| crystal | symmetry | method | electron effective mass [m₀] |
|---|---|---|---|
| O<sub>5</sub>TaV | P4/nmm | ML-r2SCAN meta-GGA | 0.72 |